- BeGeSbP in Cc: ML-r2SCAN κL (avg., isotopically pure, 300 K, r2SCAN-BTE) 37 W/(m K)
- ZnWO4 in C2/c, temperature: 300 K: ML-r2SCAN+rVV10 lattice thermal conductivity κl in the absence of isotopic disorder 4.9 W/(m K)
- MgZnGe2P4 in P2_12_12, temperature: 300: ML-r2SCAN κL (avg., isotopically pure, 300 K, r2SCAN-BTE) 21.7 W/(m K)
- Sr3MgTa2O9 in P-3m1, at 300 K: ML-r2SCAN lattice thermal conductivity κl in the absence of isotopic disorder 3.9 W/(m K)